Estimates, from a fitted model

Columns: ML-estimated enthalpy of formation [eV/atom]; ML-estimated highest phonon frequency [cm-1]; ML-estimated linear thermal expansion coefficient [10⁻⁶/K]; ML-estimated polycrystalline bulk modulus [GPa]
iron silver tin selenide FeAg<sub>2</sub>SnSe<sub>4</sub> (#121) = -0.31 237 6.2 49
Al<sub>4</sub>MoC<sub>5</sub>W = -0.22 879 5.9 210
potassium selenide KSe = -1.1 248 32 18
Ti-Ru compound Ti<sub>2</sub>Ru = -0.50 313 9 180
In-Ir compound InIr = -0.20 167 10 180
YbSi = -0.73 333 13 78
Al-Mn compound AlMn<sub>2</sub> (#194) = -0.20 360 14 150
CeClS = -2.6 278 16 65
AlGaCl<sub>0.95</sub>F<sub>5.05</sub> = -3.2 678 21 36
Ag-Fe compound AgFe = 0.25 226 17 110
CeCrN2 = -1.3 614 10 190
gadolinium cobalt oxide Gd<sub>3</sub>CoO<sub>6</sub> = -3.2 662 10 150
F<sub>3</sub>P = -2.4 908 36 5.1
cobalt oxide Co<sub>2</sub>O<sub>3</sub> = -1.3 675 8 240
InCl3 = -1.4 309 30 13
In-Ru compound In<sub>7</sub>Ru<sub>3</sub> (#229) = -0.16 243 12 110
In3Fe2 = 0.03 235 17 90
Ba2GeO4 = -2.8 765 14 74
Ti<sub>5</sub>Al<sub>3</sub>SiRu<sub>2</sub> = -0.69 454 10 160
ScHS<sub>2</sub> = -1.4 1669 13 34
CaO2 = -2.3 897 17 110
ClBr = -0.12 414 50 7.5
TeWO<sub>5</sub> = -1.7 986 11 51
titanium cadmium copper sulfide Ti<sub>3</sub>Cd<sub>2</sub>Cu<sub>3</sub>S<sub>10</sub> = -1.0 383 12 80
potassium gadolinium iodide KGdI<sub>4</sub> = -1.6 155 28 13
LaRb<sub>2</sub>Cl<sub>7</sub>SSe = -1.7 466 33 16
CuH<sub>3</sub>PO<sub>5</sub> = -1.5 3474 13 43
MgSi<sub>6</sub>O<sub>13</sub> = -3.1 1168 3.3 130